Estimated by a model fitted to DFT

{"formula": "2H-tungsten diselenide", "case": "W-site Zn complexed with N in an interstitial position", "xc": "ML-predicted DFT-HSE06", "binding energy (positive if they attract) (between neutral defects) [eV]": 2.13}
{"formula": "A-lanthana", "case": "La-site Ni complexed with the O vacancy", "xc": "surrogate DFT-HSE06", "binding energy (positive if they attract) (Fermi level at the conduction band's bottom) [eV]": 0.41}